Learned estimates of DFT results for possibly hypothetical materials

According to ML-r²SCAN, the (001) facet of Y₂Mg₂O₅ in Pnma has a surface energy of 1.31 J/m². According to ML-r2SCAN+rVV10, the (101̄0) facet of Zn₂BeO₃ in P6₃mc has a surface energy of 1.35 J/m². At the ML-r2SCAN+rVV10 level, the (100) facet of In₈O₉ in P2/c shows a surface energy of 0.63 J/m². At the ML-r²SCAN level, the (100) facet of Sr₃Rh₂Ag₂Ge₄ in Immm shows a surface energy of 0.97 J/m².